Output of a DFT surrogate.

With ML-r²SCAN+U, we obtain for the (10-2) monoclinic strontium iron tungstate surface (from the bulk band edges) an ionization potential of 3.52 eV. With ML-r²SCAN, we obtain for RbSr2Ta3O10 (space group P4/mmm) an electronic permittivity by r2SCAN of 3.92.